Provenance: each value below was estimated by a machine-learned model emulating the named method, and none was calculated or measured. Some random noise has been added.

With the ML-HSE06 hybrid DFT functional, the binding energy (positive if they attract) (between neutral defects) for the aluminum-fluorine pair (Al_Si–F_i) in zinc blende SiGe (No. 216, modeled as an ordered alloy) works out to about 0.98 eV.
The interfacial segregation energy (energy at the preferred interface site, taking the semiconductor interior as zero) that ML-r2SCAN meta-GGA assigns to a single Sn atom replacing Ge at the boundary between Ge(111) and a film of TiSi (FeB type) (remark: an idealized interface) is about -0.15 eV.
For a system consisting of a substitutional Sn atom in the interfacial region of Hf0.5Zr0.5O1.45N0.36/Si(001) (remark: an idealized interface; a learned potential made the glass), the ML-r2SCAN meta-GGA interface segregation energy is about -0.6 eV.
For the binding energy (positive if they attract) (between neutral defects) for a tantalum–vacancy defect pair (Ta_Sn–V_Sn) in tetragonal SnO, the ML-HSE06 hybrid DFT value is 1.59 eV.
For a system consisting of the Sc_Mo substitutional defect and the Pt adatom side by side in ML MoS2, the ML-HSE06 hybrid DFT neutral-pair binding energy (positive when the pair is more stable than its separate neutral parts) is 2.11 eV.
Applied to the Ni(111)/RuO2(100) junction incorporating 14.4 atoms/nm² of Cr (remark: this method has passed no lab check, and failed one on pairs that react), ML-r²SCAN+rVV10 gives the relaxed film-substrate work of separation as 4.40 J/m².
With the ML-HSE06 hybrid DFT functional, the pairing energy for neutral defects (positive if bound) for B on Ge's site next to Ba on Ge's site in diamond-cubic Ge (Fd-3m) works out to about 0.7 eV.
[ML-r2SCAN meta-GGA] The segregation energy (negative when the best interface site is more stable than a site inside the semiconductor) for Mg at a site normally held by Ge at the interface of Cr on Ge(001) (remark: an idealized interface) is about -2.18 eV.
Checked the ML-HSE06 hybrid DFT binding energy (positive means attraction) for neutral defects for the Zn–Nb complex (Zn_i–Nb_Si) in silicon and got 3.1 eV.
We report the ML-r2SCAN meta-GGA dopant segregation energy (best interface site relative to the semiconductor interior, negative if the interface is preferred) for the Lu/Si(110) heterointerface hosting substitutional Bi (remark: an idealized interface) as -1.6 eV.
Entry for a nearest-neighbor Zn_i–Co_i pair in cubic CdTe: ML-HSE06 hybrid DFT binding energy for neutral pair from neutral constituents (isolated defects minus complex) = about 1.22 eV.
If ML-HSE06 hybrid DFT is used for P_Si–Hᵢ in zinc-blende Si₀.₅Ge₀.₅ (ordered arrangement of the alloy atoms), the resulting binding energy (positive if they attract) (between neutral defects) is 0.7 eV.
For a system consisting of the C(N)–Cu(Si) pair in sinoite (N2OSi2), the ML-HSE06 hybrid DFT binding energy (neutral pair from neutral constituents, > 0 is attractive) is 1.6 eV.
Note on diamond cubic elemental silicon containing B at an interstitial site attached to a monovacancy with two Ga substituted in its first shell: capture energy (drop in energy on adding one neutral interstitial to the neutral cluster) with ML-HSE06 hybrid DFT is about 5.6 eV.
